| Crystal | Theory | Ideal work of separation (unrelaxed) [J/m²] |
|---|---|---|
| ML GaSe on a Ru (112̄0) electrode | ML-r2SCAN+rVV10 | 1.56 |
| ML arsenene on a Sc (0001) electrode | ML-r2SCAN+rVV10 | 4.70 |
| monolayer PdSe2 on Pt(111) | ML-r2SCAN+rVV10 | 1.78 |
| monolayer SnSe2 on PtTe | ML-r2SCAN+rVV10 | 0.31 |
| ML ZrSe₃ on a HfSiS electrode | ML-r2SCAN+rVV10 | 0.34 |
| monolayer BiOI on VS2 | ML-r2SCAN+rVV10 | 0.26 |
| ML PtSe₂ on an Ag (100) electrode | ML-r2SCAN+rVV10 | 0.91 |
| ML InSe on an As (0001) electrode | ML-r2SCAN+rVV10 | 0.23 |
| ML WSi₂N₄ on a PtTe electrode | ML-r2SCAN+rVV10 | 0.30 |
| ML GeS on an As (0001) electrode | ML-r2SCAN+rVV10 | 0.32 |
| ML ZrS₃ on a Sn (101) electrode | ML-r2SCAN+rVV10 | 0.34 |
| ML PtS₂ on a Co (101̄0) electrode | ML-r2SCAN+rVV10 | 2.06 |
| ML α-In₂Se₃ (tetrahedral In down) on a Rh (111) electrode | ML-r2SCAN+rVV10 | 1.24 |
| ML MoSe₂ on a TaC (100) electrode | ML-r2SCAN+rVV10 | 0.72 |
| monolayer WSe2 on W(110) | ML-r2SCAN+rVV10 | 1.26 |
| ML BiOBr on a V (110) electrode | ML-r2SCAN+rVV10 | 1.06 |
| ML MoSe₂ on a PtTe₂ electrode | ML-r2SCAN+rVV10 | 0.28 |
| monolayer HfSe2 on ZrTe2 | ML-r2SCAN+rVV10 | 0.24 |
| ML SnS₂ on a Sn (101) electrode | ML-r2SCAN+rVV10 | 0.53 |
| ML WSSe (Se side down) on a Cu (100) electrode | ML-r2SCAN+rVV10 | 0.83 |
| monolayer GaS on Sc(10-10) | ML-r2SCAN+rVV10 | 6.75 |
| ML phosphorene on a Pt₃Sn (111) electrode | ML-r2SCAN+rVV10 | 2.09 |
| ML α-In₂Se₃ (octahedral In down) on a PtTe₂ electrode | ML-r2SCAN+rVV10 | 0.35 |
| ML HfS₂ on a HfN (100) electrode | ML-r2SCAN+rVV10 | 1.98 |
| ML GaSe on a V (110) electrode | ML-r2SCAN+rVV10 | 3.68 |
| ML SnS on a Fe (110) electrode | ML-r2SCAN+rVV10 | 3.09 |
| ML Bi₂Se₃ on a Cu (110) electrode | ML-r2SCAN+rVV10 | 1.64 |
| ML WSi₂N₄ on a Ru (101̄0) electrode | ML-r2SCAN+rVV10 | 0.61 |
| monolayer MoSSe (Se side down) on RhTe2 | ML-r2SCAN+rVV10 | 0.32 |
| ML BiOI on a Ni (110) electrode | ML-r2SCAN+rVV10 | 0.91 |
| monolayer α-In2Se3 (tetrahedral In down) on Re(0001) | ML-r2SCAN+rVV10 | 3.04 |
| ML PdSe₂ on a Fe (110) electrode | ML-r2SCAN+rVV10 | 3.82 |